Provenance: each value below was estimated by a machine-learned model emulating the named method, and none was calculated or measured. Some random noise has been added.

The ML-predicted HSE06 number for the total binding energy (energy released on assembling the neutral cluster from isolated neutral defects) of the vacancy-dopant cluster C3BeV in Si is about 2.7 eV.
We report the ML-predicted HSE06 pair binding strength (energy by which the neutral pair lies below its separate neutral constituents) for a complex of the Cr interstitial and the Cl_C substitutional defect at nearest-neighbour separation in diamond as 4.0 eV.
The value we adopt for the ML-predicted HSE06 binding energy (neutral pair relative to its separate neutral parts, positive if bound) of the F_As substitutional defect paired with one H atom in an interstitial position at nearest-neighbour distance in AlAs (F-43m) is about 2.5 eV.
With the ML-predicted r2SCAN+rVV10 functional, the interfacial work of separation for a layer of Cu(001) on a substrate of N-ended TaN(10-12) (tungsten carbide structure) with O at an areal density of 2.2 nm^-2 sandwiched between them (remark: this method has passed no lab check, and failed one on pairs that react) works out to about 1.6 J/m².
For the nearest-neighbour pair of Y occupying one Ga site and a single Co atom replacing Ga in GaP (F-43m), ML-predicted HSE06 gives the neutral-pair binding energy (positive when the pair is more stable than its separate neutral parts) as 0.54 eV.
